Estimates for ideal, clean interfaces

TiO2(112) (I41/amd) on orthorhombic Rb2Se3(010); estimated r2SCAN+rVV10; work per unit area to separate the interface into two free surfaces 0.51 J/m2
P63/mmc ScTe(10-10) on Fm-3m HgPo(110); estimated r2SCAN+rVV10; work per unit area to separate the interface into two free surfaces 0.87 J/m2
tetragonal CrO2(101) on cubic SrHg(110); estimated r2SCAN+rVV10; work per unit area to separate the interface into two free surfaces 2.46 J/m2
orthorhombic IrSi(011) on tetragonal MnPt(001); estimated r2SCAN+rVV10; work per unit area to separate the interface into two free surfaces 3.65 J/m2
R-3m Y2C(10-14) on Fm-3m HfN(100); estimated r2SCAN+rVV10; work per unit area to separate the interface into two free surfaces 1.98 J/m2
rhombohedral Pt2Te3(0001) on hexagonal Ru(10-10); estimated r2SCAN+rVV10; work per unit area to separate the interface into two free surfaces 2.16 J/m2
ReO3(110) (rhenium trioxide structure) covered by Nb(110); estimated r2SCAN+rVV10 (remark: this method has passed no lab check, and failed one on pairs that react); reversible work per unit area to separate the interface into two free surfaces 3.38 J/m2
cubic Ir2P(110) on cubic ScAl3(111); estimated r2SCAN+rVV10; work per unit area to separate the interface into two free surfaces 3.86 J/m2